Machine-learning estimates, not calculations

[ML-predicted r2SCAN+rVV10] F-43m ScAuSn(110) on Fm-3m SnTe(100): W_sep = 1.44 J m⁻²
[ML-predicted r2SCAN+rVV10] Pm-3m TmTl(111) on Pnma GeSe(100) (remark: this method failed a lab check: work of separation): W_sep = 1.68 J m⁻²
[ML-predicted r2SCAN+rVV10] interface between Rh(001) and Bi2O3(−101) (remark: this method failed a lab check: a work of adhesion's change between two substrates): W_sep = 1.48 J m⁻²
[ML-predicted r2SCAN+rVV10] P63/mmc Ti2AlN(10-10) on Im-3m Ta(100): W_sep = 2.53 J m⁻²